# A fitted model's guesses (not simulated directly)

At the ML model of a dielectric-dependent hybrid+SOC level, the SrTiO3/Na0.5Ag0.5SbO3 interface on KTa0.5Nb0.5O3(001) (remark: this method failed a lab check) shows a valence band step from Na0.5Ag0.5SbO3 to SrTiO3 of -0.30 eV.

According to an ML model of a dielectric-dependent hybrid+SOC, the KTaO3/NaSbO3 interface on LSAT(001) (remark: this method failed a lab check) has a valence band step from NaSbO3 to KTaO3 of 0.65 eV.